Machine-learning estimates for materials that may not exist (not first-principles results):

Rb₂CdSiTe₂Se₂ [Fmm2] by ML-r²SCANh => ion-clamped dielectric constant 4.8
CuMg₂GaS₄ [I4̄2m] by ML-r2SCAN => ion-clamped dielectric constant 5.2
MgMoO₄·H₂O [P1̄] by ML-HSE06, on the structure from r²SCAN+U => ion-clamped dielectric constant 2.8
Sr₂TaSe₃N [Cmcm] by ML-HSE06 => ion-clamped dielectric constant 7.2
KSe (dipotassium diselenide) [Pbcn] by ML-r2SCAN => electronic part of the relative permittivity at the r²SCAN level 3.8
Ba2Bi2O2S3 [C2/m] by ML-HSE06 => ion-clamped dielectric constant 6.7
CaYAlGeO₆ [Pc] by ML-r2SCAN => electronic part of the relative permittivity at the r²SCAN level 3.9
Pa₂O₅ (diprotactinium pentoxide) [Pmma] by ML-HSE06 => ion-clamped dielectric constant 4.8
Gd₂Al₂Si₃O₁₂ [I4₁/acd] by ML-r2SCAN => ion-clamped dielectric constant 3.4
CaSn(CO₃)₂ [Pc] by ML-r2SCAN => electronic part of the relative permittivity at the r²SCAN level 3.1
LiSi₂P₃ [Cmc2₁] by ML-r2SCAN => ion-clamped dielectric constant 8
SrHfGe₂O₇ [C2] by ML-r2SCAN => ion-clamped dielectric constant 3.4